Estimates, from a fitted model

# ML-estimated bandgap [electron-volts]; ML-estimated bulk modulus [GPa]; ML-estimated enthalpy of formation [eV/atom]; ML-estimated Debye temperature [kelvin]
LiPrTe2O8 is 3.46 97 -1.94 384
Ca2FeNbO6 is 2.05 166 -2.90 556
Ba0.73Sr0.27Ho2PdO5 is 2.51 143 -3.04 379
Ga2 H8 Mg1 is 6.21 11.8 0.00 273
monoclinic Cd1 Ga4 Se7 [Pc] is 2.51 42.6 -0.77 229
Cs2 Se1 is 3.26 13.8 -1.32 114
Co0.15Ni0.85S is 0.31 106 -0.51 384
F2 O9 Sr2 Ti4 is 3.11 121 -3.46 488
Ag2 O6 Te1 Ti1 is 2.39 112 -1.50 324
Cd0.98Zn0.02Te is 1.51 41.3 -0.51 161
P1 Ru1 Se1 is 1.10 152 -0.59 495
Sn0.43Ca0.57Se is 1.21 46.4 -1.41 242
As2Pb2S2O11 is 4.43 46.9 -1.45 271
Cu3GeSe3 is 1.06 52 -0.27 221
BaTa0.3Nb1.7O6 is 3.45 106 -3.09 397
Sr1.75Ba0.25GeS4 is 3.18 38.2 -1.65 251
Ce(GaSe2)3 is 1.97 44.5 -1.15 224
O3 Rh1 Sc1 is 1.99 212 -2.42 526
Na0.92K0.08I is 5.64 15.9 -1.50 161
Ba2MnAg1.86Te0.15Se1.85O2 is 1.19 60 -1.71 210
Bi0.46Sb1.54Se2.49S0.51 is 1.00 34.2 -0.26 181
Ga2HgSe3.2S0.8 is 2.11 42.5 -0.63 210
In1 Se6 Y3 is 1.80 59 -1.74 231
P2 Se6 Sm1 Tl1 is 1.83 30.4 -0.76 164